Rough figures, taken from calculations and perturbed at random

approximate HSE06 run on α-quartz SiO2, nearest-neighbor pair of B on the Si site and As at a Si site finished: binding energy with the Fermi level at mid-gap = 1.92 eV
approximate HSE06 run on α-SnO [P4/nmm], F on O's site next to Ga on Sn's site finished: binding energy (positive if they attract) (F_O(+1) + Ga_Sn(-1) → F_O–Ga_Sn(0)) = -0.01 eV
approximate HSE06 run on β-Ga2O3 [C2/m], complex of Fe substituting for Ga and a Sn_Ga substitution finished: fixed-charge binding energy (q = +1) = -0.42 eV
approximate HSE06 run on HfZrO4 [Pc], complex of an Al_Hf substitution and substitutional Ti on the Hf sublattice, an ordered alloy (remark: Al_Hf–Ti_Hf can rearrange into a lower defect) finished: binding energy (positive if they attract) (Fermi level at mid-gap) = 0.42 eV
approximate HSE06 run on 4H-SiC, complex of a Si atom occupying a C site and a vacant C site (remark: Si_C–v_C can rearrange into a lower defect) finished: fixed-charge binding energy (q = +1) = 0.86 eV
approximate HSE06 run on monoclinic HfO2, N on O's site next to interstitial F (remark: N_O–F_i(0) can rearrange into a lower defect; N_O–F_i can rearrange into a lower defect; the host may rearrange around F_i(0); F_i can rearrange into a lower defect) finished: charge-neutral pair binding energy = 2.47 eV
approximate HSE06 run on C [Fd-3m], substitutional S on the C site immediately neighbouring the H interstitial finished: binding energy of the complex formed via S_C(+1) + H_i(0) → S_C–H_i(+1) = 3.66 eV
approximate HSE06 run on α-Al2O3, complex of Ga substituting for Al and C occupying one O site at nearest-neighbour separation finished: binding energy (attraction positive) for C_O(-1) + Ga_Al(0) → C_O–Ga_Al(-1) = 0.56 eV
approximate HSE06 run on wurtzite GaN [P63mc], nearest-neighbor pair of a scandium atom occupying a gallium site and a calcium atom occupying a gallium site finished: binding energy (positive if they attract) (Fermi level at the valence band's top) = -0.35 eV
approximate HSE06 run on rhombohedral LaAlO3, nearest-neighbour pair of Ca at a site normally held by La and a vacancy on the La sublattice (remark: the host may rearrange around Ca_La–v_La(0)) finished: pair binding energy (Ca_La(0) + v_La(0) → Ca_La–v_La(0)) = 0.97 eV
approximate HSE06 run on bixbyite In2O3 [Ia-3], Mo occupying one In site and an extra H atom between lattice sites on neighbouring sites finished: binding energy (positive if they attract) (Mo_In(+1) + H_i(+1) → Mo_In–H_i(+2)) = 0.33 eV
approximate HSE06 run on wurtzite AlN [P63mc], complex of a germanium atom occupying an aluminum site and zirconium at an aluminum site (remark: the host may rearrange around Ge_Al–Zr_Al(-2)) finished: binding energy (positive if they attract) (Fermi level at the conduction band's bottom) = 1.42 eV
approximate HSE06 run on HfSiO4 [I41/amd], complex of substitutional phosphorus on the silicon sublattice and titanium in place of one hafnium atom finished: binding energy (positive if they attract) (between neutral defects) = 3.57 eV
approximate HSE06 run on monoclinic ZrO2, 1NN complex of the Ca-on-Zr substitution with N at a site normally held by O (remark: Ca_Zr–N_O(+5) may not be converged; the host may rearrange around Ca_Zr(0)) finished: equilibrium binding energy at the host's own trapped hole's level = 0.92 eV
approximate HSE06 run on cuprite (Cu2O), Mg atom occupying a Cu site paired with Zn replacing a Cu atom (remark: the host may rearrange around Mg_Cu–Zn_Cu(0)) finished: charge-neutral pair binding energy = 1.43 eV
approximate HSE06 run on zinc-blende ZnSe [F-43m], 1NN complex of Cl on the Se sublattice with an extra H atom between lattice sites finished: charge-neutral pair binding energy = 2.27 eV